Calculated results with some random noise added

At the approximate HSE06 hybrid DFT level, the Mg_{Hf}–Sc_{Hf} center in ordered Hf0.5Zr0.5O2 (space group #7) (atomically ordered alloy) (remark: the host may rearrange around Mg_Hf–Sc_Hf(+1); the host may rearrange around Mg_Hf–Sc_Hf(0)) shows a charge-state transition level (+/0) referenced to the VBM of 0.37 eV.